Machine-learning estimates for known or invented materials.

Cu2Te3 in C2/m, (001) surface by ML-r2SCAN+rVV10 → surface energy 0.29 J/m2